These calculated values have been blurred a little, so none is exact

According to approximate HSE06, the complex formed by a calcium-on-gallium substitution and a nitrogen-on-oxygen substitution in monoclinic Ga2O3 (remark: Ca_Ga–N_O(+1) has rearranged away from the named sites; the host may rearrange around Ca_Ga–N_O(+1)) has a (+/3+) transition level below the conduction band of 2.5 eV.